Q: What does ML-r2SCAN give for Ga<sub>2</sub>Be<sub>6</sub>Na<sub>3</sub>BO<sub>12</sub> [No. 1] (temperature: 300)?
A: The Tr(κ<sub>L</sub>)/3 of the isotopically pure material at room temperature (BTE, r2SCAN functional) is 7 W m-1 K-1.

Task: estimate the ML-r2SCAN+rVV10 result for Bi (0001) deposited on NaCl (001) (rock salt type) (remark: this method failed a lab check).
Answer: separation work 0.2 J/m2

Task: estimate the ML-r2SCAN+rVV10 result for P63mc CuI(11-20) on Cmcm Ta3N5(110) (remark: this method failed a lab check).
Answer: ideal work of separation (W<sub>sep</sub>) 0.6 J/m2

Task: estimate the ML-r2SCAN result for a PdGa/InGaAs<sub>2</sub> (001) Schottky junction.
Answer: specific interfacial energy 1.0 J/m2